Meanwhile, the ML-estimated band gap of La0.5Pr0.5AlTeO6 is 3.94 electron-volts.
Just to confirm, the room-temperature ML-estimated band gap of CuAl0.85Ga0.15O2 is 3.1 electron-volts.
The ML-estimated band gap of LiEuMgO4 is roughly 2.1 eV.
Ba5MgPd3F24 — ML-estimated bandgap: 3.05 eV
Note that the room-temperature ML-estimated band gap of Pb0.5Mg0.5Pt2O3N8Na2 is 2.8 eV.
TlHg3As2Br3 (Pbcm); ML-estimated forbidden gap; 1.3 eV
BaPb2IF5: ML-estimated band gap = 3.26 eV
Right, the ML-estimated band gap of CsHo2Ag2.5Li0.5Te5 (space group Cmcm) is 1.00 eV.